Machine-learning estimates for known or invented materials:

ML-r2SCAN+rVV10 predicts that monolayer InSe on TaSe2 has a rigid work of separation of 0.2 J/m^2. ML-r2SCAN+rVV10 gives the 1L-BiOI/In(001) interface a rigid work of separation of 0.3 J/m^2. ML-r2SCAN+rVV10 gives the 1L-MoSe$_{2}$/In(101) interface a rigid work of separation of 0.4 J/m^2. ML-r2SCAN+rVV10 gives monolayer ZrS2 on HfTe2 a rigid work of separation of 0.2 J/m^2. ML-r2SCAN+rVV10 predicts that the 1L-PtSe$_{2}$/Ru(10$\bar{1}$0) interface has a rigid work of separation of 2.6 J/m^2. ML-r2SCAN+rVV10 gives the 1L-α-In$_{2}$Se$_{3}$ (octahedral In down)/graphite interface a rigid work of separation of 0.3 J/m^2. ML-r2SCAN+rVV10 gives the 1L-HfSe$_{2}$/NiSi$_{2}$(110) interface a rigid work of separation of 0.4 J/m^2. ML-r2SCAN+rVV10 gives the 1L-WSi$_{2}$N$_{4}$/NiTe$_{2}$ interface a rigid work of separation of 0.3 J/m^2. ML-r2SCAN+rVV10 predicts that the 1L-arsenene/Au(110) interface has a rigid work of separation of 1.0 J/m^2. ML-r2SCAN+rVV10 gives monolayer ZrS3 on Mg(0001) a rigid work of separation of 2.6 J/m^2. ML-r2SCAN+rVV10 predicts that the 1L-MoSi$_{2}$N$_{4}$/TiN(110) interface has a rigid work of separation of 0.8 J/m^2. ML-r2SCAN+rVV10 gives monolayer TiS3 on Al(111) a rigid work of separation of 1.4 J/m^2.